{"compound": "SnZnTeO6", "space_group": "P312, no. 149", "method": "ML-r²SCAN", "electron effective mass [electron masses]": 0.256}
{"compound": "Rb2Tl2OsO6", "space_group": "C2/m", "method": "ML-r²SCAN", "formation energy [eV per atom]": -1.21}
{"compound": "Y4Cu2AuP8", "space_group": "I-42m", "system": "(101) surface", "method": "ML-RPBE", "adsorption energy of OH by RPBE [eV]": -1.10}
{"compound": "Hf3Ca3O4", "space_group": "Cm, no. 8", "method": "ML-HSE", "predicted band gap [eV]": 0.00}
{"compound": "junction between NaTaO3 and SrSnO3, (001) orientation, at the in-plane lattice constant of LaScO3", "method": "an ML model of a dielectric-dependent hybrid with spin–orbit coupling", "remark": "this method failed a lab check", "hole barrier from the first layer into the second [eV]": 0.54}
{"compound": "amorphous Ga0.51Mg0.49O0.822N0.289", "method": "ML-r2SCAN with HSE06's shift", "remark": "a learned potential made the glass; this method failed a lab check", "predicted Tauc gap [eV]": 2.99}
{"compound": "(301) AsTe surface", "space_group": "I4/mmm, no. 139", "method": "ML-r²SCAN", "work function [eV]": 4.51}
{"compound": "Co8Fe3Al6MnAs3", "space_group": "Pmmn, no. 59", "method": "ML-r²SCAN", "plasma frequency [eV]": 2.36}
{"compound": "Er4OC2P", "space_group": "P-6m2", "method": "ML-r²SCAN", "remark": "4f levels left out", "predicted band gap [eV]": 0.00}
{"compound": "(100) La3Er4As2 surface", "space_group": "P2/m, no. 10", "method": "ML-r²SCAN", "surface energy [J/m²]": 0.87}
{"compound": "Pr2C2H", "space_group": "C2/m, no. 12", "method": "ML-r²SCAN", "phonon-limited resistivity at 300 K [μΩ cm]": 43.2}
{"compound": "V2NiO6", "space_group": "C2/m, no. 12", "system": "nickel diffusion via vacancies, ion charge: 2, path: the easiest", "method": "ML-r2SCAN on a learned potential's paths", "migration barrier [eV]": 1.11}
{"compound": "film of cubic TiW(111) [bcc (111)] on hexagonal AlB2(0001)", "method": "ML-r2SCAN+rVV10", "remark": "this method failed a lab check", "work of separation [J/m²]": 5.36}
{"compound": "RhPd3Te8", "space_group": "C2/m, no. 12", "method": "ML-r2SCAN+rVV10", "predicted band gap [eV]": 0.00}
{"compound": "amorphous Hf85Ti12La3 oxide", "method": "ML-r2SCAN+rVV10", "remark": "a learned potential made the glass", "density [g/cm³]": 8.80}
{"compound": "Amm2 KNbO3(100) on R-3m NaRhO2(10-14)", "method": "ML-r2SCAN+rVV10 with HSE06 band edges", "valence offset (film less substrate) [eV]": -2.34}